At the ML-r²SCAN level, SnMgSc2O6 in R3, #146 shows a mean longitudinal polar phonon of 81.5 meV.